Rough figures, taken from calculations and perturbed at random

Within approximate HSE06, B on Ge's site next to B on Ge's site in diamond-cubic Ge in Fd-3m is found to have a binding energy at E_F = the valence band's top of -0.8 eV.

Within approximate HSE06, interstitial H in SiGe, ordered as zinc blende (the real alloy is random) is found to have a +1/-1 level relative to the VBM of 0.69 eV.